All values below are estimates from a machine-learned model of what the named method would give, not calculations or measurements. Some random noise has been added.

In ML-estimated r2SCAN, the relaxed adhesion energy (work per area to split the interface, minimized over which surface keeps the impurity) associated with the Sb(0001)/MnP-type NiSi(011) interface with C at 6.0 atoms per nm² (remark: not checked against measurements) is 0.1 J/m2.
For the solute segregation energy (energy with the dopant at its preferred interface site less that with it in the semiconductor) of Ga occupying one Ge site sitting between the RuO2 film and the Ge(001) surface (remark: an idealized interface), ML-estimated r2SCAN yields -1.1 eV.
The ML-estimated r2SCAN data give the interfacial segregation energy (energy at the preferred interface site, taking the semiconductor interior as zero) for Mg on the Si sublattice sitting between the In film and the Si(110) surface (remark: an idealized interface) as about -2.35 eV.
The ML-estimated HSE06 result for the pair binding strength (energy by which the neutral pair lies below its separate neutral constituents) of a defect pair in hafnon, HfSiO4 with Nb at an interstitial site next to F at a site normally held by O is -0.39 eV.
Our ML-estimated r2SCAN estimate of the work of separation after relaxation for Ir(001)/RuB2(110) (ruthenium diboride structure) with 10.2 atoms/nm² of H between film and substrate (remark: not checked against measurements) is 2.47 J/m².
[ML-estimated HSE06] The overall binding energy for a single Be2SeV defect in silicon (remark: all defects neutral) is 5.83 eV.
Property: interfacial segregation energy; system: the In-on-Si substitution at the interface between IrSi and Si(110) (remark: an idealized interface); ML-estimated r2SCAN value: -1.43 eV.
Estimated pair binding energy (energy of the isolated neutral defects minus that of the neutral pair) for germanium containing a single Ti interstitial and an extra Na atom between lattice sites as nearest neighbours (ML-estimated HSE06): about 0.66 eV.
For reference, the ML-estimated HSE06 binding energy (energy released when two neutral defects form a neutral pair) for the nearest-neighbour pair of the Sr-on-Sn substitution and the Mn_Sn substitutional defect in litharge-type SnO is about 0.8 eV.
Result for the amorphous Zr0.6Tm0.4O1.54N0.17/Si(001) interface with one Ga atom in place of a host Si atom (remark: an idealized interface; a learned potential made the glass), ML-estimated r2SCAN level, segregation energy: -0.77 eV.
